## Cu₃Au₄Al₄ [Cmcm]
ML-r2SCAN meta-GGA results
unscreened plasma frequency: 5.5 eV